Surrogate-model predictions

When Fm-3m Al(111) on I-42m Cu2ZnGeS4(110) is calculated with ML-predicted r2SCAN+rVV10 (remark: this method failed a lab check: work of separation), the work of interfacial separation is 0.9 J/m2.
We ran ML-predicted r2SCAN+rVV10 on tetragonal W5Si3 (100) on a cubic Ag2O (100) substrate (remark: this method failed a lab check: work of separation) and found that its work of interfacial separation is 3.5 J/m2.
When cubic VRh3 (110) on a cubic TiNiSn (110) substrate is calculated with ML-predicted r2SCAN+rVV10 (remark: this method failed a lab check: work of separation), the work of interfacial separation is 4 J/m2.
We ran ML-predicted r2SCAN+rVV10 on cubic PdSb2 (100) on a rhombohedral CuGaO2 (01-12) substrate (remark: this method failed a lab check: work of separation) and found that its work of interfacial separation is 0.6 J/m2.
When Li(110) on CaMoO4(001) (scheelite structure) is calculated with ML-predicted r2SCAN+rVV10 (remark: this method failed a lab check: a work of adhesion's change between two substrates), the work of separation (WoS) is 1.2 J/m2.
We ran ML-predicted r2SCAN+rVV10 on orthorhombic TiSi (001) on a cubic YMg (110) substrate and found that its work of interfacial separation is 2.3 J/m2.
We ran ML-predicted r2SCAN+rVV10 on cubic LaH2 (110) on a hexagonal YSi2 (10-10) substrate and found that its work of interfacial separation is 1.5 J/m2.
We ran ML-predicted r2SCAN+rVV10 on cubic SmRh (110) on a monoclinic LaNbO4 (110) substrate (remark: this method failed a lab check: work of separation) and found that its work of interfacial separation is 1.5 J/m2.